Surrogate-model predictions

According to estimated r²SCAN+rVV10, Sr(001) on Ta-ended TaN(10−12) (tungsten carbide structure) (remark: this method has passed no lab check, and failed one on pairs that react) has a work of separation of 1.7 J/m².